{"formula": "Ca5Sm2Al", "sg": "Cmcm, no. 63", "xc": "ML-PBEsol", "bulk modulus [GPa]": 24.6}
{"formula": "YMgGa6", "sg": "P1, no. 1", "case": "one magnesium and one gallium atom with their lattice sites swapped, charge: 0", "xc": "ML-r2SCAN", "energy to exchange two nearby atoms [eV]": 0.23}
{"formula": "BaSi2SnS6", "sg": "Pmn21, no. 31", "xc": "ML-HSEsol", "electronic permittivity": 5.24}
{"formula": "crystalline MoZrC2 deposited on amorphous ZrO2", "xc": "ML-r2SCAN", "remark": "a learned potential made the glass", "unrelaxed work of separation [J/m²]": 1.95}
{"formula": "P42/nmc HfO2(100) on I-4 Cu2ZnSnSe4(100)", "xc": "ML-r2SCAN+rVV10 with HSE06 band edges", "valence offset (film less substrate) [eV]": -2.96}
{"formula": "tetragonal Ta2Se(001)/hexagonal K3P(0001) interface", "xc": "ML-r2SCAN+rVV10 with HSE06 band edges", "remark": "this method failed a lab check", "electron barrier [eV]": 0.47}
{"formula": "Ba2TiSi2O8", "sg": "P4bm, no. 100", "case": "Ti-on-Si antisite (Ti_Si), at the chemical potential limit most favorable to the defect", "xc": "ML-r2SCAN with HSE06 band edges", "remark": "further charges may be stable", "formation energy with Fermi level in mid gap [eV]": 0.86}
{"formula": "Ta5V5Ga6", "sg": "Pm, no. 6", "xc": "ML-r2SCAN", "phonon-limited resistivity at 300 K [μΩ cm]": 102}
{"formula": "single-layer h-BN on a MoSi2(110) electrode", "xc": "ML-r2SCAN+rVV10 with HSE06 band edges", "remark": "this method failed a lab check", "electron barrier [eV]": 2.61}
{"formula": "ordered AgTe0.5Se1.5", "sg": "Cc, no. 9", "xc": "ML-HSE06", "estimated band gap [eV]": 1.40}
{"formula": "KAlH2", "sg": "Cmcm", "xc": "ML-r2SCAN", "shear modulus [GPa]": 12.8}
{"formula": "RbTlCdS3", "sg": "Cc", "xc": "ML-r2SCAN+rVV10", "formation energy [eV per atom]": -0.76}
{"formula": "Hg0.4375Mg0.5625S0.5Se0.5–In0.875Ga0.125As0.9375P0.0625 heterointerface, pseudomorphic on InAs(001)", "xc": "ML-HSE06 + spin-orbit coupling", "remark": "this method failed a lab check", "hole barrier from the first layer into the second [eV]": -0.95}
{"formula": "non-crystalline Al2O3-SiO2-La2O3 (36.1 mol% SiO2 and 5.7 mol% La2O3, balance Al2O3)", "xc": "ML-r2SCAN", "remark": "a learned potential made the glass", "estimated gap with tail states [eV]": 4.23}
{"formula": "single-layer BiOCl on a VTe2 electrode", "xc": "ML-r2SCAN+rVV10 with HSE06 band edges", "remark": "this method failed a lab check", "electron barrier [eV]": 0.18}
{"formula": "La2ZrO5 (100)", "sg": "P21/c, no. 14", "case": "from the bulk band edges", "xc": "ML-HSE06", "ionization energy [eV]": 5.82}